Re (Im-3m), (110) surface by ML-BEEF-vdW, on RPBE's structures -> BEEF-vdW hydrogen adsorption energy E_ads -0.55 eV